- Bi₂MgSe₄ in R3̄m, Mg-site Li: ML-DFT-HSE06 (remark: further charges may be stable) ε(−1/0) − Ev 0.00 eV
- Hf₀.₉Sc₀.₁O₁.₉₅/4H-SiC: ML-r2SCAN with hybrid band edges (remark: a learned potential made the glass; this method failed a lab check) electron tunneling barrier 0.86 eV